Estimates from a network trained on simulations for real and hypothetical materials.

ML-r²SCAN run on Yb4Lu2Cr3O18 in R-3c finished: m_h* = 11.5 m_0